Neural-network predictions for materials that may not exist (not calculations).

With ML-r²SCAN, we obtain for CdNi on amorphous ZrO2 (remark: a learned potential made the glass; this method failed a lab check) an effective work function of 3.9 eV. Calculations on W3Au on amorphous HfSiO4 with ML-r²SCAN (remark: a learned potential made the glass; this method failed a lab check) yield an effective work function of 4.5 eV. Calculations on the a-Al2O3/crystalline TiAlC2 interface with ML-r²SCAN (remark: a learned potential made the glass; this method failed a lab check) yield an effective work function of 3.6 eV. Calculations on the a-Al2O3/Sr3Al interface with ML-r²SCAN (remark: a learned potential made the glass; this method failed a lab check) yield an effective work function of 3.2 eV. With ML-r²SCAN, we obtain for the a-HfO2/Zr3Bi interface (remark: a learned potential made the glass; this method failed a lab check) an effective work function of 3.5 eV. With ML-r²SCAN, we obtain for the a-SiO2/crystalline W3HfN4 interface (remark: a learned potential made the glass; this method failed a lab check) an effective work function of 4.6 eV. Calculations on the a-HfO2/AuAl interface with ML-r²SCAN (remark: a learned potential made the glass; this method failed a lab check) yield an effective work function of 3.7 eV. Calculations on GaW on amorphous ZrO2 with 7 O/nm² between them with ML-r²SCAN (remark: a learned potential made the glass; this method failed a lab check) yield an effective work function of 4.4 eV. Calculations on the a-Al2O3/largely disordered Mg3Ba interface with ML-r²SCAN (remark: a learned potential made the glass; this method failed a lab check) yield an effective work function of 3.1 eV. Calculations on largely disordered NiTa on amorphous HfO2 with 2 O/nm² between them with ML-r²SCAN (remark: a learned potential made the glass; this method failed a lab check) yield an effective work function of 4.0 eV. Calculations on the a-HfSiO4/Ga3Bi interface with ML-r²SCAN (remark: a learned potential made the glass; this method failed a lab check) yield an effective work function of 4.3 eV. Calculations on the a-HfO2/Pt3Rh interface with ML-r²SCAN (remark: a learned potential made the glass; this method failed a lab check) yield an effective work function of 5.1 eV.